Estimates for ideal, clean interfaces

[ML-r2SCAN+rVV10] P42/mnm V8N(100) on F-43m BN(110) (remark: this method failed a lab check: work of separation): work of separation = 3.79 J/m²
[ML-r2SCAN+rVV10] P63/mmc Tc(0001) on P6/mmm ScB2(11-20): work of separation = 4.72 J/m²
[ML-r2SCAN+rVV10] cubic protactinium nitride (100) with a tetragonal iridium oxide (100) overlayer: work of separation = 5.23 J/m²
[ML-r2SCAN+rVV10] hexagonal zirconium monotelluride (10-10) with a cubic HfRu (110) overlayer: work of separation = 1.83 J/m²
[ML-r2SCAN+rVV10] cubic Co2MnSi (111) with a tetragonal indium (001) overlayer: work of separation = 2.84 J/m²
[ML-r2SCAN+rVV10] cubic strontium manganite (110) with a hexagonal aluminum nitride (0001)A overlayer: work of separation = 3.27 J/m²
[ML-r2SCAN+rVV10] Pnma BaI2(100) on Fm-3m CdO(100): work of separation = 0.28 J/m²
[ML-r2SCAN+rVV10] nickel monoaluminide (110)/tungsten trioxide (−101) stack (remark: this method failed a lab check: a work of adhesion's change between two substrates): work of separation = 0.96 J/m²
[ML-r2SCAN+rVV10] cubic tin telluride (110) with a cubic argon (110) overlayer: work of separation = 0.13 J/m²
[ML-r2SCAN+rVV10] cubic copper (100) with a rhombohedral Pt3Te4 (0001) overlayer: work of separation = 1.52 J/m²
[ML-r2SCAN+rVV10] rhombohedral barium hexafluorosilicate (11-20) with a hexagonal tungsten mononitride (10-10) overlayer (remark: this method failed a lab check: work of separation): work of separation = 0.37 J/m²
[ML-r2SCAN+rVV10] orthorhombic silver copper sulfide (100) with a cubic lithium antimonide (111) overlayer: work of separation = 0.83 J/m²
[ML-r2SCAN+rVV10] hexagonal ruthenium (0001) with a cubic lanthanum (100) overlayer: work of separation = 3.57 J/m²
[ML-r2SCAN+rVV10] tetragonal indium (001) with a cubic thorium monotelluride (111) overlayer: work of separation = 1.86 J/m²
[ML-r2SCAN+rVV10] Rh(001) on Ta-ended Ta2B(001) (CuAl2 structure) (remark: this method has passed no lab check, and failed one on pairs that react): work of separation = 6.15 J/m²
[ML-r2SCAN+rVV10] orthorhombic calcium sulfate (100) with an orthorhombic Sr2PdO3 (001) overlayer: work of separation = 0.52 J/m²
[ML-r2SCAN+rVV10] orthorhombic Y3Ge4 (001) with an orthorhombic Pd2B (101) overlayer: work of separation = 2.56 J/m²
[ML-r2SCAN+rVV10] P4/mbm Nb3B2(111) on Pnma Cr3C2(101): work of separation = 5.12 J/m²
[ML-r2SCAN+rVV10] cubic MgAu (110) with a hexagonal tungsten mononitride (10-10) overlayer: work of separation = 1.35 J/m²
[ML-r2SCAN+rVV10] cubic CsHgF3 (100) with a cubic cesium (100) overlayer (remark: this method failed a lab check: work of separation): work of separation = 2.26 J/m²
[ML-r2SCAN+rVV10] lead (001)/cobalt disilicide (111) stack (remark: this method has passed no lab check, and failed one on pairs that react): work of separation = 1.7 J/m²
[ML-r2SCAN+rVV10] rhombohedral CuRhO2 (10-11) with a tetragonal FeNi (001) overlayer (remark: this method failed a lab check: work of separation): work of separation = 3.43 J/m²
[ML-r2SCAN+rVV10] orthorhombic Ru5Si3 (010) with a cubic gold (111) overlayer: work of separation = 2.98 J/m²
[ML-r2SCAN+rVV10] Pm-3m KMgF3(110) on Cmc21 HfGeTe4(010): work of separation = 0.27 J/m²